Estimates, from a fitted model

# ML-estimated unit-cell parameter a [Å]; ML-estimated thermal conductivity λ [W m⁻¹ K⁻¹]
Zr-Co-Ga compound Zr(CoGa)6 [P6/mmm]: 5.018 18.8
Ba2OsAgO6 [Fm-3m]: 8.07 1.27
Al0.06Sn0.94O2 [P42/mnm]: 4.681 58
Sr13B6N12Br8 [P63/m]: 4.586 2.43
Ca7Sn13Pd4 [P4/m]: 10.21 14.3
zirconium niobium nitride Zr0.1Nb0.9N [Fm-3m]: 5.977 18.2
Tb-Ti-Al compound TbTi4Al8 [I4/mmm]: 6.39 20.5
hafnium cobalt boride HfCoB [P-62m]: 6.043 20.9
Ti5SiSn2 [I4/mcm]: 8.43 5.7
Mn-Nb-Fe compound MnNb4Fe3 [P4/mmm]: 4.125 9.8
iron cobalt aluminum germanide Fe1.3Co0.025Al0.475Ge0.2 [Pm-3m]: 5.243 9.9
MgFeP [P63/mmc]: 4.002 7.0
Sb0.12InP0.88 [F-43m]: 6.251 12.8
Ba3LaMnOsWO12 [R-3m]: 6.32 1.52
Na0.5Li1.5Eu1.86Nb3O10 [I4/mmm]: 4.125 1.90
Ho-Cu-Ga compound HoCu6.13Ga5.87 [I4/mmm]: 7.76 32.1